Surrogate-model predictions

HfO₂ (hafnia) in P2₁/c, interstitial Mn diffusion, monoclinic, q = 0 by surrogate HSE06 hybrid DFT → migration barrier 2.64 eV
θ-Al2O3 in C2/m, Li on Al's site next to interstitial Li by ML-estimated HSE06 hybrid DFT (remark: shallow levels aren't counted) → (+/0) level relative to the valence band maximum 0.59 eV
4H-silicon carbide, defect pair of Be at the Si position and vanadium at the Si position by ML-estimated HSE06 hybrid DFT → pair binding energy (n-type limit, EF = Ec, isolated defects minus complex) -0.84 eV
wurtzite gallium nitride, defect pair of As at the Ga position and interstitial N (As_{Ga}–Nᵢ) by ML-estimated HSE06 hybrid DFT (remark: shallow levels aren't counted) → (+/0) level relative to the valence band maximum 2.78 eV